Predictions of a model fitted to DFT:

According to ML-r2SCAN meta-GGA, LiCoP2O7(001) surface [P-1, No. 2] has an IP of 7.61 eV. At the ML-r²SCAN+rVV10 level, BL PdOCl2 (remark: this method failed a lab check) shows an interfacial work of separation of 0.246 J m-2. According to ML-r2SCAN meta-GGA, La5Ag2Sb [I4/mcm, No. 140] has a direction-averaged coefficient of linear thermal expansion (CLTE) at 300 K of 13.8 ppm/°C. According to ML-r2SCAN meta-GGA, Sr2Ca2Al7Ga7 [P321, No. 150] has a ΔH_f of -0.37 eV per atom. According to ML-r2SCAN meta-GGA, Co2Sb2PdPt2 [P-1, No. 2] has a shear modulus μ of 40.4 GPa. At the ML-r²SCAN+U level, the (101) surface of BaCaSO [P-4] shows a surface energy σ of 0.61 J m-2. At the ML model of a learned potential level, amorphous GeYOxNy (Ge:Y = 72:28, O:N = 77:23) shows a mass per unit volume of 4.34 g cm⁻³. According to ML-DD-RSH-CAM, a missing O atom (v_O) in NaNbO3 [Cc, No. 9] (remark: further charges may be stable) has a trap level E_t − E_v (+1/0) of 5.01 eV. According to ML-r2SCAN meta-GGA, Ti2TaV3C4 [P-6, No. 174] has an estimated energy band gap of 0.00 eV. According to ML-r²SCAN on a learned potential's paths, V migration by the vacancy mechanism in V [Im-3m] (path: the easiest) has a migration energy of 0.50 eV. According to ML-r2SCAN meta-GGA, Ag3In(001) surface [Pmmn, No. 59] has a ΔE_F* (r2SCAN) of -0.34 eV. According to ML-r²SCAN with HSE06 band edges, Zr substituting for Y (Zr_Y) in Y2O3 [P-3m1, No. 164] (growth conditions most conducive to defect formation) (remark: further charges may be stable) has a formation energy for E_F in the middle of the band gap of -0.72 eV. At the ML-r2SCAN meta-GGA level, the (001) surface of In2Ag4As4O15 [P-1] shows an IP of 6.26 eV. At the ML-RPBE level, the (100) surface of VReO4 [C2/m] shows a RPBE adsorption energy of C of 3.61 eV. At the ML-r2SCAN meta-GGA level, a neutral Ra vacancy in Rb2Ra2Mn3TeO12 [P-3m1] (Ra-rich) shows a ΔE_f of 9.36 eV. At the ML-r2SCAN meta-GGA level, Ba3Sr2Mn3Ga10Ge5Pt2 [P4/mmm, No. 123] shows a plasma frequency of 2.90 eV.